Estimates, from a fitted model

# ML-estimated formation enthalpy [eV/atom]; ML-estimated Debye temperature [K]; ML-estimated atomic volume [Å³/atom]
CoBr -0.48, 168, 21.9
Sc3Te4 -1.4, 243, 28.0
Li3Br2 (R-3m, #166) -1.6, 266, 20.1
Ti2Ga6Se13 -0.9, 228, 24.6
Bi4SBr9Cl -0.73, 127, 30.9
Al10Se17 -1.1, 256, 24.9
Mg3WO6 (P3121, #152) -2.8, 541, 10.58
Ni5Rh4 0.00, 451, 12.32
WAg2O3 -1.2, 224, 13.68
SbBr5 -0.47, 107, 36.6
Yb2W2O7 -2.8, 394, 11.94
Y0.3Eu0.7Ga2 -0.65, 272, 22.4
Tb3GeI5S3 -1.6, 165, 31.5
LuFSe -3.0, 260, 20.6
Ca1.4Ba0.6RuO4 -2.4, 408, 13.48
YbAl (Cmcm, #63) -0.41, 244, 24.4
Li4Y3 (I4/mmm) -0.01, 252, 26.6
CsO3 -0.68, 152, 21.4
Gd3Si2 -0.8, 271, 24.9
CrCu5O8 -1.0, 361, 11.76
iridium(IV) fluoride -1.5, 212, 12.98
Er5Sb24 -0.40, 199, 28.7
Na2Sn3O7 (P21/m, #11) -2.0, 409, 12.86
Er3Al -0.28, 205, 26.4
K15Hg21SiPt -0.26, 119, 32.2
Er5Mg24 (I-43m, #217) -0.05, 302, 24.6
Mn3Pd11 -0.26, 279, 14.90
Zn0.96Li0.04O -1.8, 424, 12.00
YbSiRh2 (Fm-3m) -1.0, 275, 15.42
HfBi3 (Fm-3m, #225) -0.24, 134, 28.3
As4N2.94C0.06 0.20, 284, 18.46
KCuZr2F11 -3.5, 303, 14.53